Estimated by a model fitted to DFT

wurtzite aluminum nitride, Fe(Al)-Zr(Al) pair; surrogate hybrid DFT (HSE06) (remark: shallow levels aren't counted); charge-state transition level (1-/2-) referenced to the VBM 5.51 eV
cuprite cuprous oxide, Zr(Cu)-V(O) pair; ML-predicted hybrid DFT (HSE06); pairing energy for (Zr(Cu)–V(O))⁰ formed from Zr(Cu)⁰ + V(O)⁰ (energy cost of separating the pair) 0.31 eV
zinc-blende boron arsenide, Se(As)-Feᵢ pair; estimated hybrid DFT (HSE06); pairing energy for neutral defects (energy cost of separating the pair) 0.41 eV
diamond-cubic Ge [Fd-3m], P on Ge's site next to interstitial Be; surrogate hybrid DFT (HSE06); pairing energy for (P(Ge)–Beᵢ)¹⁺ formed from P(Ge)¹⁺ + Beᵢ⁰ (energy cost of separating the pair) 0.46 eV
IGZO (InGaZnO₄) [P2/m], Na(Ga)-V(Ga) pair, ordered alloy structure; estimated hybrid DFT (HSE06) (remark: shallow levels aren't counted); charge-state transition level (1+/0) referenced to the VBM 0.36 eV
monoclinic zirconia [P2₁/c], Li(Zr)-Sc(Zr) pair; surrogate hybrid DFT (HSE06); pairing energy for neutral defects (energy cost of separating the pair) 0.94 eV
bromellite (beryllium oxide), Si(O)-Clᵢ pair; estimated hybrid DFT (HSE06); pairing energy for (Si(O)–Clᵢ)²⁺ formed from Si(O)¹⁺ + Clᵢ¹⁺ (energy cost of separating the pair) 2.21 eV
fluorite ceria, La(Ce)-Mg(Ce) pair; ML-hybrid DFT (HSE06); pairing energy for (La(Ce)–Mg(Ce))¹⁻ formed from La(Ce)¹⁻ + Mg(Ce)⁰ (energy cost of separating the pair) 0.74 eV